A fitted model's guesses (not simulated directly).

ML-r²SCAN+rVV10 run on SiBOxNy glass (Si:B = 92:8, O:N = 62:38) (remark: a learned potential made the glass) finished: mean bond length = 1.656 Å
ML-r²SCAN+rVV10 run on Al0.59Si0.31Hf0.1O1.705 glass (remark: a learned potential made the glass) finished: mean bond length = 1.799 Å
ML-r²SCAN+rVV10 run on Ta0.17B0.27C0.04H0.52 glass (mass density 1.986 g cm⁻³) (remark: a learned potential made the glass) finished: mean bond length = 1.908 Å
ML-r²SCAN+rVV10 run on amorphous Ta40Ag60 (remark: a learned potential made the glass) finished: mean bond length = 2.883 Å
ML-r²SCAN+rVV10 run on Nb0.88La0.09Ti0.03O2.395 glass (remark: a learned potential made the glass) finished: mean bond length = 2.023 Å
ML-r²SCAN+rVV10 run on Al0.5In0.27Zr0.16Ga0.07O1.58 glass (remark: a learned potential made the glass) finished: mean bond length = 1.977 Å
ML-r²SCAN+rVV10 run on Si0.58N0.42 glass (mass density 2.550 g cm⁻³) (remark: a learned potential made the glass) finished: mean bond length = 1.939 Å
ML-DFT (r2SCAN) run on amorphous Fe45Zr34Cu21 (remark: a learned potential made the glass) finished: mean bond length = 2.804 Å
ML-r²SCAN+rVV10 run on Y0.78Al0.22O1.5 glass (remark: a learned potential made the glass) finished: mean bond length = 2.213 Å
ML-r²SCAN+rVV10 run on Ti0.67Pb0.33O1.67 glass (remark: a learned potential made the glass) finished: mean bond length = 2.148 Å
ML-r²SCAN+rVV10 run on Si0.71Al0.14Zn0.09Na0.06O1.75 glass (remark: a learned potential made the glass) finished: mean bond length = 1.744 Å
ML-r²SCAN+rVV10 run on Ga0.12As0.09Se0.79 glass (remark: a learned potential made the glass) finished: mean bond length = 2.398 Å
ML-r²SCAN+rVV10 run on Ti0.75Nb0.15Ta0.1O2.125 glass (remark: a learned potential made the glass) finished: mean bond length = 1.947 Å
ML-r²SCAN+rVV10 run on amorphous Ge63Sb6Se16As15 (remark: a learned potential made the glass) finished: mean bond length = 2.495 Å
ML-r²SCAN+rVV10 run on La0.88Zn0.12O1.44 glass (remark: a learned potential made the glass) finished: mean bond length = 2.415 Å
ML-r²SCAN+rVV10 run on amorphous In53Nb34W13 oxide (remark: a learned potential made the glass) finished: mean bond length = 2.062 Å